# Neural-network predictions for materials that may not exist

[ML-DFT (r2SCAN)] Th2CoB10 [Pbam]: shear modulus = 168 GPa
[ML-DFT (r2SCAN)] monoclinic TbZr2TaC4 (terbium zirconium tantalum carbide) [P2/m]: shear modulus = 167 GPa